According to ML-RPBE, the (010) surface of Li3MgMn5Ni3 (Fddd) has an adsorption energy of CO by RPBE of -1.63 eV.
According to ML-r2SCAN, an ordered AgGa$_{0.5}$Al$_{0.5}$O$_2$(103) slab (I$\bar{4}$, no. 82) has an adsorption energy of H by r2SCAN of -0.88 eV.